Estimated by a model fitted to DFT

Compound & Functional & Work of separation W$_{sep}$ [J/m^2] \\
\hline
tetragonal Zr$_{5}$Te$_{4}$(100)/AlB2-type YSi$_{2}$(11$\bar{2}$0) junction & ML-estimated r2SCAN+rVV10 & 0.64 \\